cubic NZr [Fm-3m, No. 225] by ML-r2SCAN -> optical reflectivity R at 650 nm 93.0 %
cubic Fe4Zn2Zr3 [Pn-3m, No. 224] by ML-r2SCAN -> optical reflectivity R at 650 nm 53.8 %